Surrogate-model predictions for known or invented materials

Within ML-HSE06 hybrid DFT, a vacant S site (Va_S) in aluminum zinc copper sulfide Al3ZnCuS6 (space group P21) (remark: further charges may be stable) is found to have a (0/-1) thermodynamic transition level above the valence band edge of 2.59 eV.
Within ML-r2SCAN meta-GGA, the tungsten beryllium silicide W2Be3Si (space group P4332) is found to have an E_f of -0.19 eV/atom.
the magnesium tantalum vanadium oxide Mg2TaVO6 (space group R3) was studied in ML-r²SCANh, where its E_f equals -3.02 eV/atom.
N on S's site in AgIn2AsS2 (space group I-4m2) was studied in ML-r²SCAN+rVV10 with HSE06 band edges (remark: further charges may be stable), where its (0/-1) thermodynamic transition level above the valence band edge equals 0.50 eV.
Within ML-r²SCAN+U, the lithium vanadium oxide LiV3O6 (space group P1) is found to have an E_f of -2.47 eV/atom.
Within ML-r²SCAN+rVV10, the (101) face of calcium gallium palladium selenide Ca2Ga2PdSe6 (space group P1) is found to have a VBM depth below vacuum of 5.53 eV.
Within ML-r2SCAN meta-GGA, the (010) surface of VFe4Sn (space group Cc) is found to have a work function of 4.40 eV.
Within ML-r2SCAN meta-GGA, a neutral vacant Se site (Va_Se) in scandium zirconium selenide Sc3ZrSe4 (space group Pm-3m) (at the Se-rich extreme) is found to have a defect formation enthalpy ΔHf of 3.37 eV.
Nb5Hf9 intermetallic (space group P-1) was studied in ML-r2SCAN meta-GGA, where its shear modulus G equals 48.0 GPa.
Within ML-r2SCAN meta-GGA, Ga5Zn6B3Se6S12 (space group I-4) (remark: without LO-TO splitting) is found to have a highest optical phonon frequency at Γ of 683 cm^-1.
monoclinic La2Si2O7(001) grown on trigonal SnSe2(0001) was studied in ML-r²SCAN+rVV10 (remark: this method failed a lab check), where its ideal work of separation equals 0.31 J m-2.
Pd2Cu5Zn2 (space group C2/m) was studied in ML-r2SCAN meta-GGA, where its Drude plasma frequency equals 6.68 eV.
the tungsten zirconium boride W2ZrB3 (space group P-1) was studied in ML-r2SCAN meta-GGA, where its E_f equals -0.61 eV/atom.
HfKPS5 (space group C2/m) was studied in ML-HSE06 hybrid DFT, where its high-frequency dielectric constant equals 4.32.
Within ML-HSE06 hybrid DFT, Ga3FeZn8O9N3 (space group P1) is found to have an estimated VBM–CBM gap of 1.07 eV.
Sr2Pd2Fe15 intermetallic (space group R-3m) was studied in ML-r2SCAN meta-GGA, where its estimated VBM–CBM gap equals 0.00 eV.